Learned estimates of DFT results for possibly hypothetical materials (not calculations)

1. LiAg2Hg2I3Cl4 (#2): ML-r2SCAN+rVV10 effective mass of a hole (m*h) 2.2 mₑ
2. RbTlO2 (I-42d): ML-DFT-r2SCAN effective mass of a hole (m*h) 2.8 mₑ
3. K2SmGaF8 (#176): ML-DFT-r2SCAN effective mass of a hole (m*h) 21 mₑ
4. Cd(Ni2H6OS)2(SNiN)2 (#2): ML-r2SCAN+rVV10 effective mass of a hole (m*h) 4 mₑ
5. SrMn3Zn2F12 (#15): ML-r2SCAN+U effective mass of a hole (m*h) 15 mₑ
6. Rb2MgCl4 (#62): ML-DFT-r2SCAN effective mass of a hole (m*h) 4 mₑ
7. Tl2HgSiS4 (#121): ML-r2SCAN+rVV10 effective mass of a hole (m*h) 0.7 mₑ
8. RbKPuSe3 (#63): ML-r2SCAN+rVV10 effective mass of a hole (m*h) 2.0 mₑ
9. C5H5AgO4 (#4): ML-r2SCAN+rVV10 effective mass of a hole (m*h) 5 mₑ
10. Li3NTe2O6·Hg2O (#2): ML-DFT-r2SCAN effective mass of a hole (m*h) 4 mₑ
11. Au8InB7O24 (#42): ML-DFT-r2SCAN effective mass of a hole (m*h) 4 mₑ
12. ordered Mg0.5Cd0.5Te (#6): ML-r2SCAN+rVV10 effective mass of a hole (m*h) 0.7 mₑ